Surrogate-model predictions

Within estimated r2SCAN+rVV10, Ru (10-10) on Nb₃B₂ (111) is found to have a work of separation per unit area of 5.96 J m⁻².
a film of Sc (0001) on CaO (110) was studied in estimated r2SCAN+rVV10 (remark: this method failed a lab check: a work of adhesion's change between two substrates), where its interface separation energy equals 1.86 J m⁻².
Within estimated r2SCAN+rVV10, AgScO₂ (01-12) on KCl (100) is found to have a work of separation per unit area of 0.46 J m⁻².
Within estimated r2SCAN+rVV10, Fm-3m VN(100) on P63/mcm Hf5Si3(0001) is found to have a work of separation per unit area of 2.32 J m⁻².
SiC (100) (F-43m) on ScPtSb (110) was studied in estimated r2SCAN+rVV10, where its work of separation per unit area equals 3.73 J m⁻².
Within estimated r2SCAN+rVV10, CoPt (100) on ThCl₄ (101) (remark: this method failed a lab check: work of separation) is found to have a work of separation per unit area of 1.08 J m⁻².
Within estimated r2SCAN+rVV10, P63/mmc Ru(0001) on I4/mmm In(110) is found to have a work of separation per unit area of 2.89 J m⁻².
F-43m ZnTe(100) on I-42d CdSiAs2(101) was studied in estimated r2SCAN+rVV10, where its work of separation per unit area equals 0.52 J m⁻².
CrB₄ (001) on NdAlO₃ (0001) was studied in estimated r2SCAN+rVV10 (remark: this method failed a lab check: work of separation), where its work of separation per unit area equals 1.79 J m⁻².
Fd-3m TiW(111) [bcc (111)] on P63/mmc Ru(0001) was studied in estimated r2SCAN+rVV10, where its work of separation per unit area equals 5.08 J m⁻².
bcc W (100) on CaCd₂As₂ (0001) was studied in estimated r2SCAN+rVV10 (remark: this method failed a lab check: work of separation), where its work of separation per unit area equals 2.31 J m⁻².
Within estimated r2SCAN+rVV10, IrO₂ (101) on Sr₂ZnN₂ (110) (remark: this method failed a lab check: work of separation) is found to have a work of separation per unit area of 2.06 J m⁻².
Within estimated r2SCAN+rVV10, Sm (0001) on Nb₃Sn (111) is found to have a work of separation per unit area of 2.86 J m⁻².
Fm-3m Pd(110) on R-3m PtTe(0001) was studied in estimated r2SCAN+rVV10, where its work of separation per unit area equals 2.17 J m⁻².
Within estimated r2SCAN+rVV10, PrHg (110) on bcc W (111) is found to have a work of separation per unit area of 3.03 J m⁻².
Nb (110) on Zr₅Al₃C (10-10) was studied in estimated r2SCAN+rVV10, where its work of separation per unit area equals 3.97 J m⁻².
Within estimated r2SCAN+rVV10, TaRu (101) on HfTe₃ (001) is found to have a work of separation per unit area of 1.75 J m⁻².
Within estimated r2SCAN+rVV10, a film of Ce (111) on Ti-ended Ti₅Si₃ (10−11) (remark: this method has passed no lab check, and failed one on pairs that react) is found to have an interface separation energy of 2.84 J m⁻².
Within estimated r2SCAN+rVV10, Al (111) on PdTe (0001) is found to have a work of separation per unit area of 2.62 J m⁻².
Within estimated r2SCAN+rVV10, Ag (111) on Pt₂Si (101) is found to have a work of separation per unit area of 2.29 J m⁻².
Sn (100) on CsCuO (110) was studied in estimated r2SCAN+rVV10 (remark: this method failed a lab check: work of separation), where its work of separation per unit area equals 0.37 J m⁻².
Within estimated r2SCAN+rVV10, Mo₅Si₃ (110) on Al (111) is found to have a work of separation per unit area of 3.48 J m⁻².
Pm-3m SrMg(110) on Fm-3m Pt(111) was studied in estimated r2SCAN+rVV10, where its work of separation per unit area equals 3.52 J m⁻².
Within estimated r2SCAN+rVV10, RuAl (111) on Os (0001) is found to have a work of separation per unit area of 4.84 J m⁻².